Estimated by a model fitted to DFT

We ran ML-estimated r2SCAN+rVV10 on LaNi2 (111)/Ni3C (01-12) and found that its W_sep is 3.6 J/m2.
When Fm-3m Cu(110) on I4/mmm K2HgO2(110) is calculated with ML-estimated r2SCAN+rVV10 (remark: this method failed a lab check: work of separation), the W_sep is 1.3 J/m2.
We ran ML-estimated r2SCAN+rVV10 on Ag (100)/NbAs (103) and found that its W_sep is 1.7 J/m2.
When tetragonal MoO2 (101)/Bi2MgO6 (101) is calculated with ML-estimated r2SCAN+rVV10 (remark: this method failed a lab check: work of separation), the W_sep is 4 J/m2.
We ran ML-estimated r2SCAN+rVV10 on V2Se9 (110)/HfGeTe4 (010) and found that its W_sep is 0.2 J/m2.
When HfTe3 (001)/hexagonal NbN (10-12) is calculated with ML-estimated r2SCAN+rVV10, the W_sep is 1.9 J/m2.
When R-3 CaPtF6(11-20) on R-3 CaPdF6(11-20) is calculated with ML-estimated r2SCAN+rVV10, the W_sep is 1.2 J/m2.
When TaB2 (0001)/InP (111)B is calculated with ML-estimated r2SCAN+rVV10 (remark: this method failed a lab check: work of separation), the W_sep is 3.6 J/m2.
When HoRh (111)/VP (10-10) is calculated with ML-estimated r2SCAN+rVV10, the W_sep is 3.2 J/m2.
We ran ML-estimated r2SCAN+rVV10 on LuMg (110)/TmTl (110) and found that its W_sep is 2.2 J/m2.
When PtTe (0001)/PtAl (100) is calculated with ML-estimated r2SCAN+rVV10, the W_sep is 1.3 J/m2.
When ZnGeN2 (100)/HfO2 (001) [Pbca] is calculated with ML-estimated r2SCAN+rVV10, the W_sep is 1.8 J/m2.
We ran ML-estimated r2SCAN+rVV10 on P63/mmc Ru2B3(10-12) on Fm-3m LiH(100) (remark: this method failed a lab check: work of separation) and found that its W_sep is 1.8 J/m2.
When AgGaS2 (101)/SrCN2 (11-20) is calculated with ML-estimated r2SCAN+rVV10, the W_sep is 0.9 J/m2.
We ran ML-estimated r2SCAN+rVV10 on P63/mmc Mg(0001) on Pnma YCuS2(100) (remark: this method failed a lab check: work of separation) and found that its W_sep is 0.6 J/m2.
We ran ML-estimated r2SCAN+rVV10 on V3B2 (110)/PrScO3 (001) (remark: this method failed a lab check: work of separation) and found that its W_sep is 2.6 J/m2.
We ran ML-estimated r2SCAN+rVV10 on V (110)/PtS (101) (remark: this method failed a lab check: work of separation) and found that its W_sep is 4 J/m2.
When Ta (110)/YIr2 (111) is calculated with ML-estimated r2SCAN+rVV10, the W_sep is 4.2 J/m2.
We ran ML-estimated r2SCAN+rVV10 on Ag3Sn (100)/LaZn (110) and found that its W_sep is 1.9 J/m2.
When P4/mmm MnAl(001) on P63/mmc Ru2B3(10-12) is calculated with ML-estimated r2SCAN+rVV10, the W_sep is 4.6 J/m2.
We ran ML-estimated r2SCAN+rVV10 on Cu6Sn5 (100)/Sr4As2O (001) (remark: this method failed a lab check: work of separation) and found that its W_sep is 1.1 J/m2.
We ran ML-estimated r2SCAN+rVV10 on P63/mmc Be(0001) on I4/m Ti5Se4(100) and found that its W_sep is 0.8 J/m2.
When Cc Cu2SiSe3(010) on I-42d ZnGeP2(110) is calculated with ML-estimated r2SCAN+rVV10, the W_sep is 1.6 J/m2.
We ran ML-estimated r2SCAN+rVV10 on MgPdF6 (11-20)/NaF (100) and found that its W_sep is 0.3 J/m2.
When the Rh (111)–Mo-terminated rhombohedral MoB2-type MoB2 (0001) interface is calculated with ML-estimated r2SCAN+rVV10 (remark: this method has passed no lab check, and failed one on pairs that react), the W_sep is 5.5 J/m2.
When Cu (111)/CuCl (110) is calculated with ML-estimated r2SCAN+rVV10 (remark: this method failed a lab check: work of separation), the W_sep is 1.2 J/m2.
When SrF2 (110)/CoAsS (120) is calculated with ML-estimated r2SCAN+rVV10, the W_sep is 0.5 J/m2.
We ran ML-estimated r2SCAN+rVV10 on PtTe2 (0001)/trigonal La2O3 (01-11) (remark: this method failed a lab check: work of separation) and found that its W_sep is 0.5 J/m2.
We ran ML-estimated r2SCAN+rVV10 on LiCoO2 (0001)/RbTbSe2 (10-14) and found that its W_sep is 0.9 J/m2.
When cubic ZnS (110)/CdP2 (110) is calculated with ML-estimated r2SCAN+rVV10, the W_sep is 0.6 J/m2.
When Ni3Se2 (10-11)/KCuO2 (010) is calculated with ML-estimated r2SCAN+rVV10 (remark: this method failed a lab check: work of separation), the W_sep is 0.2 J/m2.
We ran ML-estimated r2SCAN+rVV10 on Mo (110)/CuGaO2 (11-20) (remark: this method failed a lab check: work of separation) and found that its W_sep is 2.2 J/m2.